# Values estimated by a neural network for known or invented materials

| compound | space group | functional | Im ε_inter at ħω = 1.5 eV |
|---|---|---|---|
| UCu4P3 | P4/mmm | ML-DFT (r2SCAN) | 20 |
| Ti2W4Ir3 | P-3m1 | ML-DFT (r2SCAN) | 38 |
| ZrSc8Cu2Sn6Ir2 | Pmm2 | ML-DFT (r2SCAN) | 22 |
| PrCr7Ni23As2N28 | P-4m2 | ML-DFT (r2SCAN) | 21 |
| AgHf2Se4 | P6_3/mmc | ML-r2SCAN+rVV10 | 0.8 |
| BaMnSe3 | P2_1/m | ML-DFT (r2SCAN) | 6 |
| Ca2Rh6SiP | R-3m | ML-DFT (r2SCAN) | 26 |
| Rh2AuGa2 | P4/mbm | ML-DFT (r2SCAN) | 19 |
| Cu12Ag6WS6 | Pmmm | ML-DFT (r2SCAN) | 13 |
| Ga6CoRu | Cmmm | ML-DFT (r2SCAN) | 17 |
| Nb6MgAl2 | P-62m | ML-DFT (r2SCAN) | 31 |
| CdTaS2 | P63/mmc | ML-r2SCAN+rVV10 | 7 |
| BaMgPb4 | F-43m | ML-DFT (r2SCAN) | 25 |
| Ba5Zn4Al | P4/mmm | ML-DFT (r2SCAN) | 14 |
| Pt4Cu | C2/m | ML-DFT (r2SCAN) | 37 |
| Mg7Pd2Ga2 | C2/m | ML-DFT (r2SCAN) | 33 |